# Output of a DFT surrogate for materials that may not exist (not calculations)

ML-r2SCAN+rVV10 run on Zn2BeTe3 (space group Cc) finished: shear modulus = 30 GPa
ML-r2SCAN run on Nb4AlC2As (space group P-6m2) finished: shear modulus = 123 GPa